Surrogate-model predictions

ML-r2SCAN+rVV10 predicts that TlBr(100) with an YN(100) overlayer has a W$_{sep}$ of 0.36 J/m^2.
ML-r2SCAN+rVV10 gives In(110) with a NbGa$_{3}$(101) overlayer a W$_{sep}$ of 1.95 J/m^2.
ML-r2SCAN+rVV10 predicts that LiB$_{3}$O$_{5}$(100) with a GdGaO$_{3}$(100) overlayer has a W$_{sep}$ of 1.89 J/m^2.
ML-r2SCAN+rVV10 gives Nb$_{3}$Pt(110) with a ScSi(001) overlayer a W$_{sep}$ of 3.71 J/m^2.
ML-r2SCAN+rVV10 predicts that WTe$_{2}$(001) with a Ni$_{3}$Sn$_{4}$(100) overlayer has a W$_{sep}$ of 0.98 J/m^2.
ML-r2SCAN+rVV10 predicts that Im-3m Na(111) on P63/mmc NiSb(0001) has a W$_{sep}$ of 1.44 J/m^2.
ML-r2SCAN+rVV10 gives Hf(10$\bar{1}$0) with a NiAl(110) overlayer a W$_{sep}$ of 3.58 J/m^2.
ML-r2SCAN+rVV10 gives F-43m ZnTe(111)A on P63/mmc BaAgP(0001) a W$_{sep}$ of 0.52 J/m^2.
ML-r2SCAN+rVV10 gives NaF(100) with a BeO$_{2}$H$_{2}$(001) overlayer a W$_{sep}$ of 0.43 J/m^2.
ML-r2SCAN+rVV10 predicts that CaNb$_{2}$O$_{4}$(100) with an AgAlO$_{2}$(10$\bar{1}$0) overlayer has a W$_{sep}$ of 1.63 J/m^2.
ML-r2SCAN+rVV10 gives I4/mcm Ta2Si(112) on Pmmn Cu3Al(021) a W$_{sep}$ of 3.83 J/m^2.
ML-r2SCAN+rVV10 gives a Zn(0001) coating on VB(101) (remark: this method has passed no lab check, and failed one on pairs that react) a W$_{sep}$ of 2.81 J/m^2.
ML-r2SCAN+rVV10 predicts that a Zr(0001) coating on YSi(010) (remark: this method has passed no lab check, and failed one on pairs that react) has a W$_{sep}$ of 2.39 J/m^2.
ML-r2SCAN+rVV10 predicts that a La(001) coating on BaWO$_{4}$(001) (remark: this method failed a lab check: a work of adhesion's change between two substrates) has a W$_{sep}$ of 0.86 J/m^2.
ML-r2SCAN+rVV10 gives I4/m Zr5Te4(100) on P4/nmm PaAs2(001) a W$_{sep}$ of 0.54 J/m^2.
ML-r2SCAN+rVV10 predicts that ZrTe$_{3}$(10$\bar{1}$) with a Sn(110) overlayer has a W$_{sep}$ of 0.67 J/m^2.